Learned estimates of DFT results for possibly hypothetical materials

formula	symmetry	functional	modulus of rigidity (G) [GPa]
ZnFe2P4Ir7	Fm-3m, no. 225	ML-DFT-r2SCAN	78